Machine-learning estimates, not calculations

With ML-estimated DFT-HSE06, we obtain for As on O's site next to Ni on Mg's site in MgO in Fm-3m a pairing energy for (As_{O}-Ni_{Mg})⁻ formed from As_{O}⁻ + Ni_{Mg}⁰ (> 0 is attractive) of 1.07 eV.
With ML-predicted DFT-r2SCAN, we obtain for diffusion of the Cl_{O}-Vac_{O} complex in cubic In₂O₃ (indium oxide) in Ia-3, No. 206 (bixbyite, 1+ charge state) a migration barrier of 2.62 eV.
Calculations on N migration by the interstitial mechanism in SiC in P63mc (4H, charge +2) with surrogate DFT-HSE06 yield a migration barrier of 1.95 eV.
With estimated DFT-HSE06, we obtain for Cl_{O}-Ga_{Ti} in anatase titanium dioxide in I4₁/amd, No. 141 (remark: shallow levels aren't counted) a (2+/0) CTL above the VBM of 1.27 eV.
Calculations on Vac_{Ge}-Naᵢ in zinc-blende Si₀.₅Ge₀.₅ in F-43m, No. 216 (ordered alloy structure) with ML-DFT-HSE06 (remark: shallow levels aren't counted) yield a (0/−) CTL above the VBM of 0.35 eV.
Calculations on Ga_{O}-Vac_{O} in β-gallium oxide with estimated DFT-HSE06 (remark: shallow levels aren't counted) yield a (5+/3+) CTL above the VBM of 1.84 eV.
With ML-predicted DFT-HSE06, we obtain for the complex formed by a substitutional Be impurity and an interstitial vanadium atom in silicon-I a pairing energy for (Be_{Si}-vanadiumᵢ)⁺ formed from Be_{Si}²⁻ + vanadiumᵢ²⁺ + h⁺ (> 0 is attractive) of 2.18 eV.
Calculations on La_{Sn}-S_{O} in rutile tin dioxide in P4₂/mnm, No. 136 with estimated DFT-HSE06 (remark: shallow levels aren't counted) yield a (+/−) CTL above the VBM of 1.87 eV.